At the ML-r²SCAN level, Ce1 Cs2 F6 (P3̄m1) shows an effective mass of holes of 13.5 m₀.
According to ML-r2SCAN+rVV10 with HSE06 band edges, single-layer ZrSe₃ contacted by Ti₂CCl₂ (remark: this method failed a lab check) has an n-type Schottky barrier of 0.41 eV.
At the ML-r2SCAN+rVV10 level, C-terminated Ti₃AlC(001) (antiperovskite structure) with an Ir(111) overlayer (remark: this method failed a lab check) shows a W_sep of 4.88 J/m2.
According to ML-r²SCAN, amorphous SiO₂/HfO₂ with a mixed-oxide dipole layer (75% Ac, 25% P) (remark: a learned potential made the glass; this method failed a lab check; the HfO2 is largely crystalline) has a threshold voltage shift of -0.564 V.
According to ML-r2SCAN with HSE06 band edges, the interface between Be₄B and GaN(0001̄) (remark: this method failed a lab check) has an n-type Schottky barrier of 0.50 eV.
According to ML-r2SCAN+rVV10 with HSE06 band edges, single-layer α-In₂Se₃ (octahedral In down) contacted by Al(100) (remark: this method failed a lab check) has an n-type Schottky barrier of -0.01 eV.
According to ML-r2SCAN with hybrid band edges, P₂S₅ deposited on GaN (remark: a learned potential made the glass; this method failed a lab check) has a conduction band lineup (insulator measured from the semiconductor) of 2.35 eV.
At the ML-r²SCAN level, Al1 Mo2 Nb1 (Cmmm) shows a formation energy of -0.18 eV atom⁻¹.